Output of a DFT surrogate for possibly hypothetical materials (not calculations):

ML-DFT-r2SCAN gives CaMn2GeN4 (I-42m) an estimated E_gap of 0.0 eV.

ML-DFT-r2SCAN gives Ca2Rh7Al3 (P2/m) a plasma frequency of 3.5 eV.

ML-DFT-r2SCAN predicts that melt-quenched amorphous BSiOxNy (B:Si = 51:49, O:N = 78:22) (remark: a learned potential made the glass) has a static dielectric constant ε0 of 4.1.

ML-DFT-r2SCAN predicts that crystalline TiSbC2 on amorphous ZrO2 (remark: a learned potential made the glass) has a work per unit area to separate the interface without relaxation of 1.3 J m⁻².

ML-r²SCAN+rVV10 predicts that the Au(001)/TaB(111) interface (remark: this method failed a lab check) has a work of separation of 3.2 J m⁻².

ML-DFT-r2SCAN gives the interchange of one Al atom and one Si atom in Sr2Al2Si7Ni3 (P2) (charge: 0) a formation energy of a close antisite pair of 0.1 eV.

ML-r²SCAN+rVV10 predicts that KPrSn3GeSe6 (Pm) (remark: without LO-TO splitting) has an ω_max(Γ) of 211 cm⁻¹.

ML-r²SCAN+D3 gives melt-quenched amorphous Ge0.27Sb0.24S0.49 (remark: a learned potential made the glass) an energy of formation of -0.1 eV atom⁻¹.

ML-DFT-r2SCAN gives ZrO2 with a crystalline AlRhN2 metal gate (remark: a learned potential made the glass) a work per unit area to separate the interface without relaxation of 2.7 J m⁻².

ML-DFT-r2SCAN predicts that the (110) surface of Sc3GaO4 (P-1) has an electron work function of 3.0 eV.

ML-r²SCAN+rVV10 predicts that melt-quenched amorphous Hf0.47Al0.3Si0.23O1.85 (remark: a learned potential made the glass) has a dens. of 6.2 g/cm³.

ML-r²SCAN with HSE06's shift predicts that melt-quenched amorphous Ga0.55Sn0.45O1.725 (remark: a learned potential made the glass; this method failed a lab check) has an estimated Tauc band gap of 2.6 eV.